These calculated values have been blurred a little, so none is exact

| formula | symmetry | case | functional | binding energy of the complex (neutral defects, > 0 is attractive) [eV] |
|---|---|---|---|---|
| monoclinic HfO2 | P21/c | Mg on Hf's site next to Ta on Hf's site | approximate hybrid DFT (HSE06) | 3.42 |